Estimates for ideal, clean interfaces

Task: estimate the ML-r²SCAN+rVV10 result for rhombohedral TlErS<sub>2</sub>(0001) grown on rhombohedral Fe<sub>2</sub>O<sub>3</sub>(0001).
Answer: work of separation W<sub>sep</sub> 0.4 J/m²

Q: What does ML-r²SCAN+rVV10 give for P63/mmc Ho(10-11) on P63/mmc Be(0001)?
A: The work of separation W<sub>sep</sub> is 2.9 J/m².

Q: What does ML-r²SCAN+rVV10 give for CuAu-I-type MnPt(001) grown on cubic ThN(100)?
A: The work of separation W<sub>sep</sub> is 2.7 J/m².

Q: What does ML-r²SCAN+rVV10 give for tetragonal Zr<sub>3</sub>Te(100) grown on tetragonal Hf<sub>3</sub>Te<sub>2</sub>(001)?
A: The work of separation W<sub>sep</sub> is 1.1 J/m².

Task: estimate the ML-r²SCAN+rVV10 result for Pm-3m NdZn(110) on Pnma TiB(001).
Answer: work of separation W<sub>sep</sub> 3.2 J/m²

Task: estimate the ML-r²SCAN+rVV10 result for face-centered cubic Al(100) grown on cubic TiIr<sub>3</sub>(110).
Answer: work of separation W<sub>sep</sub> 5.4 J/m²

Q: What does ML-r²SCAN+rVV10 give for P-62m Pt2Ge(11-21) on Fm-3m Ag(111)?
A: The work of separation W<sub>sep</sub> is 2.4 J/m².

Q: What does ML-r²SCAN+rVV10 give for I-4 Ni3P(110) on I4/mmm La2O2Te(103) (remark: this method failed a lab check: work of separation)?
A: The work of separation W<sub>sep</sub> is 1.3 J/m².

Q: What does ML-r²SCAN+rVV10 give for P-3m1 Sc2C(10-10) on R3m MoS2(0001) (remark: this method failed a lab check: work of separation)?
A: The work of separation W<sub>sep</sub> is 1.7 J/m².

Task: estimate the ML-r²SCAN+rVV10 result for cubic Mo<sub>3</sub>Ga(110) grown on MgCu2-type NdPt<sub>2</sub>(110).
Answer: work of separation W<sub>sep</sub> 4.1 J/m²

Q: What does ML-r²SCAN+rVV10 give for face-centered cubic Ac(111) grown on cubic Mo<sub>3</sub>Si(111)?
A: The work of separation W<sub>sep</sub> is 3.1 J/m².

Q: What does ML-r²SCAN+rVV10 give for hexagonal YB<sub>2</sub>(10-11) grown on orthorhombic LiC(011) (remark: this method failed a lab check: work of separation)?
A: The work of separation W<sub>sep</sub> is 1 J/m².

Q: What does ML-r²SCAN+rVV10 give for P63/mmc Er(0001) on P63/m Ca5P3O12F(0001) (remark: this method failed a lab check: work of separation)?
A: The work of separation W<sub>sep</sub> is 1.3 J/m².

Task: estimate the ML-r²SCAN+rVV10 result for tetragonal Nb<sub>3</sub>Si(100) grown on cubic HfC(100).
Answer: work of separation W<sub>sep</sub> 2.8 J/m²

Q: What does ML-r²SCAN+rVV10 give for body-centered cubic W(110) grown on hexagonal MoC(11-20)?
A: The work of separation W<sub>sep</sub> is 5.3 J/m².

Q: What does ML-r²SCAN+rVV10 give for inverse perovskite K<sub>3</sub>AuO(100) grown on pyroxene-type BiGaO<sub>3</sub>(001)?
A: The work of separation W<sub>sep</sub> is 0.8 J/m².

Q: What does ML-r²SCAN+rVV10 give for hexagonal Hf<sub>2</sub>S(10-12) grown on B2 TbZn(111)?
A: The work of separation W<sub>sep</sub> is 2.9 J/m².

Task: estimate the ML-r²SCAN+rVV10 result for monoclinic Ta<sub>2</sub>Se<sub>3</sub>(10-1) grown on tetragonal AgTcO<sub>4</sub>(101) (remark: this method failed a lab check: work of separation).
Answer: work of separation W<sub>sep</sub> 0.6 J/m²

Task: estimate the ML-r²SCAN+rVV10 result for hexagonal Zr<sub>5</sub>Al<sub>3</sub>C(0001) grown on InSe(0001) [P-6m2] (remark: this method failed a lab check: work of separation).
Answer: work of separation W<sub>sep</sub> 1.7 J/m²

Task: estimate the ML-r²SCAN+rVV10 result for P63/mmc WB2(0001) on Cmcm BaCu4S3(010) (remark: this method failed a lab check: work of separation).
Answer: work of separation W<sub>sep</sub> 0.7 J/m²

Q: What does ML-r²SCAN+rVV10 give for Fm-3m ScS(100) on P43212 ZnP2(001) (remark: this method failed a lab check: work of separation)?
A: The work of separation W<sub>sep</sub> is 0.7 J/m².

Q: What does ML-r²SCAN+rVV10 give for face-centered cubic Au(110) grown on rhombohedral Ga<sub>7</sub>Te<sub>10</sub>(01-12) (remark: this method failed a lab check: work of separation)?
A: The work of separation W<sub>sep</sub> is 1.2 J/m².

Task: estimate the ML-r²SCAN+rVV10 result for CuAu-type NbIr(100) grown on tetragonal AgGaS<sub>2</sub>(101) (remark: this method failed a lab check: work of separation).
Answer: work of separation W<sub>sep</sub> 2.6 J/m²

Task: estimate the ML-r²SCAN+rVV10 result for Fm-3m LaSb(100) on Fd-3m YIr2(111).
Answer: work of separation W<sub>sep</sub> 2.2 J/m²

Q: What does ML-r²SCAN+rVV10 give for orthorhombic PdGe(011) grown on hexagonal HfB<sub>2</sub>(0001)?
A: The work of separation W<sub>sep</sub> is 3.7 J/m².

Task: estimate the ML-r²SCAN+rVV10 result for tetragonal PaAs<sub>2</sub>(001) grown on cubic BaSnO<sub>3</sub>(100) (remark: this method failed a lab check: work of separation).
Answer: work of separation W<sub>sep</sub> 2 J/m²

Task: estimate the ML-r²SCAN+rVV10 result for P63/mmc Mg(10-10) on Cmcm ZrGe2(001).
Answer: work of separation W<sub>sep</sub> 1.6 J/m²

Task: estimate the ML-r²SCAN+rVV10 result for tetragonal PrOI(001) grown on defect chalcopyrite ZnIn<sub>2</sub>Se<sub>4</sub>(100).
Answer: work of separation W<sub>sep</sub> 0.2 J/m²

Task: estimate the ML-r²SCAN+rVV10 result for the Sb(0001)–N-ended antiperovskite-structured Ti<sub>3</sub>AlN(111) interface (remark: this method has passed no lab check, and failed one on pairs that react).
Answer: work of separation W<sub>sep</sub> 0.8 J/m²

Q: What does ML-r²SCAN+rVV10 give for Co2Si-type Ni<sub>2</sub>Ge(100) grown on orthorhombic Zr<sub>2</sub>Se(100)?
A: The work of separation W<sub>sep</sub> is 2.1 J/m².

Q: What does ML-r²SCAN+rVV10 give for P-Ti<sub>3</sub>AlC(111) grown on cubic BaMoO<sub>3</sub>(111)?
A: The work of separation W<sub>sep</sub> is 3.9 J/m².

Q: What does ML-r²SCAN+rVV10 give for cubic YbHg(110) grown on hexagonal TaB<sub>2</sub>(0001)?
A: The work of separation W<sub>sep</sub> is 2.8 J/m².